Estimates for ideal, clean interfaces

- Pm-3m CuAu3(100) on Pm-3m VIr3(111): surrogate r²SCAN+rVV10 work of separation 3.78 J/m²
- Fm-3m TaC(100) on Pm-3m SrMg(100): surrogate r²SCAN+rVV10 work of separation 1.65 J/m²
- hexagonal MoP(101̄1) grown on tetragonal Pa(110): surrogate r²SCAN+rVV10 work of separation 4.14 J/m²
- Fd-3m LuIr2(110) on Fd-3m YPt2(110): surrogate r²SCAN+rVV10 work of separation 4.69 J/m²
- cubic TiC(100) grown on tetragonal AgYTe₂(001): surrogate r²SCAN+rVV10 (remark: this method failed a lab check: work of separation) work of separation 0.64 J/m²
- tetragonal InBi(001) grown on orthorhombic TiSi(110): surrogate r²SCAN+rVV10 work of separation 1.12 J/m²
- Ti(0001) on WO3(010) (monoclinic tungsten trioxide structure): surrogate r²SCAN+rVV10 (remark: this method failed a lab check: a work of adhesion's change between two substrates) work of separation 3.9 J/m²
- Bi(0001) on SnO₂(100) (rutile structure): surrogate r²SCAN+rVV10 (remark: this method failed a lab check: a work of adhesion's change between two substrates) work of separation 0.51 J/m²
- trigonal CdAs₂O₆(101̄0) grown on cubic InSb(110): surrogate r²SCAN+rVV10 work of separation 0.85 J/m²
- monoclinic Ni₃Sn₄(100) grown on cubic NdB₆(111): surrogate r²SCAN+rVV10 work of separation 2.06 J/m²
- RuAl(110) on HfSi₂(111) (C49 structure): surrogate r²SCAN+rVV10 (remark: this method has passed no lab check, and failed one on pairs that react) work of separation 4.15 J/m²
- Pm-3m FeRh(110) on I-42d CdGeAs2(101): surrogate r²SCAN+rVV10 (remark: this method failed a lab check: work of separation) work of separation 1.68 J/m²